Learned estimates of DFT results for possibly hypothetical materials (not calculations):

With ML-r2SCAN with HSE06 band edges, we obtain for the Pd2B/InGaP2(110) interface (remark: this method failed a lab check) an n-type Schottky barrier of 0.9 eV. With ML-r2SCAN+rVV10, we obtain for a (100)-oriented surface of orthorhombic Bi2Mg2Ca5K2Sb4 (No. 36) (from the bulk band edges) an ionisation energy of 3.1 eV. Calculations on Mo with Ti in solid solution (750 K) with ML-r²SCAN yield a grain-boundary segregation free energy ΔG_seg of -0.1 eV. Calculations on triclinic CeAc3Rb3CsS8 (No. 2) with ML-HSE yield an estimated E_gap of 3.1 eV. Calculations on Mn and Fe on each other's sites in cubic Fe2Mn (No. 227) (charge: 0) with ML-r²SCAN yield a close anti-site pair energy of 0.3 eV. Calculations on monoclinic Ni4MnSr2F18 (No. 14) with ML-r2SCAN+U yield a formation energy of -2.7 eV atom⁻¹. With ML-r2SCAN+rVV10, we obtain for a-Hf0.74La0.26O1.707N0.109 (remark: a learned potential made the glass) an E of 124 GPa. With ML-r²SCAN, we obtain for tetragonal CoV2Ba2O2S2 (No. 139) (remark: without LO-TO splitting) an ω_max(Γ) of 454 cm⁻¹. Calculations on Ru(0001) on top of TiO2(110) (rutile structure) with ML-r2SCAN+rVV10 with HSE06 band edges yield an n-type Schottky barrier of 0.5 eV. Calculations on a C dopant on a N site (CN) in orthorhombic calcium silicon nitride with ML-r2SCAN with HSE06 band edges (remark: further charges may be stable) yield a (0/-) thermodynamic transition level above the valence band edge of 1.8 eV. With ML-RPBE, we obtain for a (001)-oriented surface of tetragonal AlAu5Sc2 (No. 123) a ΔE_N (RPBE) of 0.1 eV. Calculations on orthorhombic NbK10AsS8Cl4 (No. 44) with ML-HSEsol yield an estimated E_gap of 3.1 eV. With ML-r2SCAN with HSE06 band edges, we obtain for the ZrNi3/α-Ga2O3(0001) interface (remark: this method failed a lab check) an n-type Schottky barrier of 0.3 eV. With ML-r2SCAN+U, we obtain for trigonal strontium nickel niobate (Sr3NiNb2O9) (No. 164) an electron effective mass of 1.2 m0. Calculations on KNbO3/SrHf0.25Sn0.75O3 on Ba0.5Pb0.5Hf0.25Sn0.75O3(001) with an ML model of a dielectric-dependent hybrid + SOC (remark: this method failed a lab check) yield a band offset CBM(SrHf0.25Sn0.75O3) − CBM(KNbO3) of 1.6 eV. Calculations on a-(MgO)0.488(Al2O3)0.22(SiO2)0.293 with ML-r²SCAN (remark: a learned potential made the glass) yield a per-atom formation energy of -3.0 eV atom⁻¹. With ML-r2SCAN with hybrid band edges, we obtain for a Ti0.9Al0.1O1.95 gate dielectric on InGaAs2 (remark: a learned potential made the glass; this method failed a lab check) a band offset CBM(Ti0.9Al0.1O1.95) − CBM(InGaAs2) of 1.5 eV. With ML-r²SCAN, we obtain for cubic Ti4Be4Na10O17 (No. 215) a total (electronic + ionic) dielectric constant of 7. Calculations on N on Ge's site in Ru2Ge3 (Pbcn) (in the growth that favours it most) with ML-r2SCAN with HSE06 band edges (remark: further charges may be stable) yield a ΔH_f (E_F = E_VBM + E_g/2) of 4.0 eV. With ML-r²SCAN, we obtain for a neutral Zn vacancy in ZnMo (Fm-3m) (Zn-rich) a formation energy E_f of 1.4 eV. With ML-r2SCAN with hybrid band edges, we obtain for amorphous Sn0.7Sc0.3O1.85 on 4H-SiC (remark: a learned potential made the glass; this method failed a lab check) a band offset CBM(Sn0.7Sc0.3O1.85) − CBM(4H-SiC) of -1.4 eV. With ML-r²SCAN, we obtain for CsCdP (P4/nmm) an average lattice thermal conductivity κ_L at 300 K without isotope scattering (Boltzmann transport equation, r2SCAN) of 1.7 W m⁻¹ K⁻¹. Calculations on orthorhombic WCsSbO6 (No. 74) with ML-r²SCAN yield an ε_∞ (r2SCAN) of 4.3. Calculations on the interface of AlAs0.0625P0.6875Sb0.25 with In0.1875Al0.5Ga0.3125P on a (001) GaAs substrate with ML-HSE06 + SOC (remark: this method failed a lab check) yield a band offset CBM(In0.1875Al0.5Ga0.3125P) − CBM(AlAs0.0625P0.6875Sb0.25) of 0.1 eV.